Estimates for ideal, clean interfaces

We ran ML-estimated r²SCAN+rVV10 on indium monoselenide (0001) [P-6m2] on rubidium hexachloroplatinate (111) [Fm-3m] and found that its work per unit area to separate the interface into two free surfaces is 0.23 J/m².
When R-3m Y2C(0001) on Cmce CoGe2(111) is calculated with ML-estimated r²SCAN+rVV10, the work per unit area to separate the interface into two free surfaces is 2.75 J/m².
We ran ML-estimated r²SCAN+rVV10 on P4/mmm FePd(101) on Pm-3m NdCd(111) and found that its work per unit area to separate the interface into two free surfaces is 3 J/m².
We ran ML-estimated r²SCAN+rVV10 on Pm-3m TmMg(100) on Fm-3m Fe3Al(100) and found that its work per unit area to separate the interface into two free surfaces is 3.14 J/m².